According to ML-r2SCAN+U, rhombohedral SbMgMn₂O₆ (R3, #146) has a μ_0M_s of 0.466 T. At the ML-DFT (r2SCAN) level, trigonal Mg₉CoRh₂Au₆ (P3̄1m, #162) shows a μ_0M_s of 0.012 T. At the ML-r2SCAN+U level, monoclinic Li₂V(NO₃)(RuO₄) (P2₁, #4) shows a μ_0M_s of 0.000 T. According to ML-r2SCAN+rVV10, triclinic Li₂₀H₂₄CuN₂O₄ (P1̄, #2) has a μ_0M_s of 0.028 T.